Estimates, from a fitted model

ML-estimated Young's modulus [GPa]
neodymium praseodymium silicide NdPrSi: 79
manganese iron cobalt silicide MnFe1.67Co0.33Si: 303
TiZrMoC3: 442
ZnPbSe2: 46.6
La-Pt compound LaPt13: 175
B6Pd2Se11: 46.1
Er0.667Yb0.667Lu0.647Nd0.02Si2O7 [C2/m]: 191
Ti2GaC0.67B0.33: 252